Estimated by a model fitted to DFT

## Co(0001)/TiSi2(010) (C54 type) interface
surrogate r2SCAN+rVV10 results
remark: this method has passed no lab check, and failed one on pairs that react
ideal work of separation: 3.82 J m-2